These calculated values have been blurred a little, so none is exact

When N on O's site next to interstitial H in monoclinic HfO2 (P21/c) is calculated with approximate hybrid DFT (HSE06), the binding energy (positive if they attract) (N_O(-1) + H_i(+1) → N_O–H_i(0)) is 0.83 eV.